BaNiSeO6 [P312] / ML-r2SCAN+U / average ħω_LO: 42.7 meV
C21H36O8 [P1] / ML-DFT-r2SCAN / average ħω_LO: 44.0 meV
FeBa2 [Pnnm] / ML-DFT-r2SCAN / average ħω_LO: 18.1 meV
Bi2(TiN2)3 [C2/m] / ML-DFT-r2SCAN / average ħω_LO: 58.7 meV
KAlF4 (potassium tetrafluoroaluminate) [P-62m] / ML-DFT-r2SCAN / average ħω_LO: 45.2 meV
Li2C2 (lithium carbide) [Immm] / ML-DFT-r2SCAN / average ħω_LO: 69.4 meV
Lu6Ge4O17 [P2/c] / ML-DFT-r2SCAN / average ħω_LO: 60.6 meV
MgBeS2 [I-42d] / ML-DFT-r2SCAN / average ħω_LO: 62.9 meV
SbSI (antimony sulfoiodide) [Cm] / ML-r2SCAN+rVV10 and r2SCAN / average ħω_LO: 17.0 meV
RbK2TbNb2O8 [P-3m1] / ML-DFT-r2SCAN / average ħω_LO: 42.2 meV
Y2O2(CN2) (yttrium oxycyanamide) [P21/c] / ML-DFT-r2SCAN / average ħω_LO: 65.0 meV
double perovskite Ca2AlNbO6 / ML-DFT-r2SCAN / average ħω_LO: 84.2 meV
LaWBO6 [P21] / ML-DFT-r2SCAN / average ħω_LO: 54.4 meV
AgZn2AlS4 [I-42m] / ML-r2SCAN+rVV10 and r2SCAN / average ħω_LO: 42.7 meV
BeZnSe4 [P31c] / ML-DFT-r2SCAN / average ħω_LO: 27.6 meV
Na3LiP2O7 [C2221] / ML-DFT-r2SCAN / average ħω_LO: 48.8 meV
CsLuTl2In4Bi2S14 [R3m] / ML-r2SCAN+rVV10 and r2SCAN / average ħω_LO: 26.4 meV
SmS2 [P21/c] / ML-DFT-r2SCAN / average ħω_LO: 31.4 meV
Ca2Nb6O17 [Cmmm] / ML-DFT-r2SCAN / average ħω_LO: 77.7 meV
Rb3CdZn2F9 [P-3m1] / ML-DFT-r2SCAN / average ħω_LO: 40.4 meV
InTeAsS2 [R-3m] / ML-r2SCAN+rVV10 and r2SCAN / average ħω_LO: 23.5 meV
Ca2BTaO6 [P21/c] / ML-DFT-r2SCAN / average ħω_LO: 78.7 meV
Cd2BeO3 [C2/c] / ML-DFT-r2SCAN / average ħω_LO: 56.3 meV
Ag3In2AlTe6 [C2] / ML-r2SCAN+rVV10 and r2SCAN / average ħω_LO: 20.5 meV
RbTl2ScF6 [P21/c] / ML-DFT-r2SCAN / average ħω_LO: 30.8 meV
Ca3Ga2As4 [Pnnm] / ML-DFT-r2SCAN / average ħω_LO: 27.0 meV
BaSr3V4Ni3O17 [Cm] / ML-DFT-r2SCAN / average ħω_LO: 49.7 meV
Ca6SnSe8 [Fm-3m] / ML-r2SCAN+rVV10 and r2SCAN / average ħω_LO: 28.8 meV
Fr2S2O8 [P21/c] / ML-DFT-r2SCAN / average ħω_LO: 22.5 meV
Ca(OH)2 [Pnnm] / ML-DFT-r2SCAN / average ħω_LO: 65.3 meV
Nb2O5 [Cmcm] / ML-DFT-r2SCAN / average ħω_LO: 83.3 meV
CuAlSSe [I212121] / ML-DFT-r2SCAN / average ħω_LO: 46.2 meV